# Estimates from a network trained on simulations for known or invented materials (not first-principles results)

ML-DFT (r2SCAN) run on Pd-Pt-Ag-Bi compound PdPtAgBi (space group F4̄3m, no. 216) finished: absorptive part of the interband relative permittivity at 0.5 eV = 58
ML-r²SCAN+rVV10 run on Pt-Nb compound PtNb₂ (space group P6₃mc, no. 186) finished: absorptive part of the interband relative permittivity at 0.5 eV = 101
ML-DFT (r2SCAN) run on SrMg₅InGa₇Ru₂ (space group P1, no. 1) finished: absorptive part of the interband relative permittivity at 0.5 eV = 66
ML-DFT (r2SCAN) run on Ca-Pd-Ga compound CaPd₈Ga₄ (space group P1, no. 1) finished: absorptive part of the interband relative permittivity at 0.5 eV = 89
ML-DFT (r2SCAN) run on calcium nickel silicide Ca₃NiSi₂ (space group Pnma, no. 62) finished: absorptive part of the interband relative permittivity at 0.5 eV = 22.0
ML-DFT (r2SCAN) run on Y-Ir-La compound YIr₂La₂ (space group I4/mmm, no. 139) finished: absorptive part of the interband relative permittivity at 0.5 eV = 47
ML-DFT (r2SCAN) run on ZrCoPt2 (space group P4/mmm) finished: absorptive part of the interband relative permittivity at 0.5 eV = 15.8
ML-DFT (r2SCAN) run on ScW3 (space group Immm) finished: absorptive part of the interband relative permittivity at 0.5 eV = 75
ML-DFT (r2SCAN) run on tungsten ruthenium silicide WRu₁₅Si₁₆ (space group Fm3̄m, no. 225) finished: absorptive part of the interband relative permittivity at 0.5 eV = 33.0
ML-DFT (r2SCAN) run on La-Ga compound La₂Ga (space group Pnma, no. 62) finished: absorptive part of the interband relative permittivity at 0.5 eV = 58
ML-DFT (r2SCAN) run on Ba-Au-Ga compound Ba₃Au₈Ga (space group Pnma, no. 62) finished: absorptive part of the interband relative permittivity at 0.5 eV = 58
ML-DFT (r2SCAN) run on Zn-Pd-Al compound Zn₄Pd₂Al₃ (space group C2/m, no. 12) finished: absorptive part of the interband relative permittivity at 0.5 eV = 60
ML-DFT (r2SCAN) run on Mg₄Zn₄Sn₄Mo₂IrPt (space group Amm2, no. 38) finished: absorptive part of the interband relative permittivity at 0.5 eV = 41.6
ML-DFT (r2SCAN) run on La-Pt-In compound LaPtIn (space group P6₃/mmc, no. 194) finished: absorptive part of the interband relative permittivity at 0.5 eV = 63
ML-DFT (r2SCAN) run on Ta₅Ti₄Ir₆Pd₆Pt₉ (space group P3m1, no. 156) finished: absorptive part of the interband relative permittivity at 0.5 eV = 50
ML-r²SCAN+rVV10 run on yttrium antimonide (space group P4/mmm, no. 123) finished: absorptive part of the interband relative permittivity at 0.5 eV = 31.8
ML-DFT (r2SCAN) run on Mn₃Ga₂Ni₃Ag₄Rh₁₂ (space group P4/mmm, no. 123) finished: absorptive part of the interband relative permittivity at 0.5 eV = 90
ML-DFT (r2SCAN) run on Y-Ni-Rh-In compound Y₃Ni₂RhIn₃ (space group P6̄2m, no. 189) finished: absorptive part of the interband relative permittivity at 0.5 eV = 70
ML-DFT (r2SCAN) run on Sc-Au-Pd compound Sc₂AuPd (space group Fm3̄m, no. 225) finished: absorptive part of the interband relative permittivity at 0.5 eV = 21.7
ML-DFT (r2SCAN) run on SrGaBN (space group P4/nmm, no. 129) finished: absorptive part of the interband relative permittivity at 0.5 eV = 12.3
ML-r²SCAN+rVV10 run on Lu6Sb2Te3Se (space group C2/m) finished: absorptive part of the interband relative permittivity at 0.5 eV = 41.6
ML-DFT (r2SCAN) run on Sc-In-Pt compound ScIn₃Pt₁₂ (space group P4/mmm, no. 123) finished: absorptive part of the interband relative permittivity at 0.5 eV = 41.4
ML-DFT (r2SCAN) run on Mn-Ga-Sn compound Mn₂Ga₂Sn (space group P3̄m1, no. 164) finished: absorptive part of the interband relative permittivity at 0.5 eV = 50
ML-DFT (r2SCAN) run on Sr-Rh-Al compound SrRhAl₂ (space group Cmcm, no. 63) finished: absorptive part of the interband relative permittivity at 0.5 eV = 53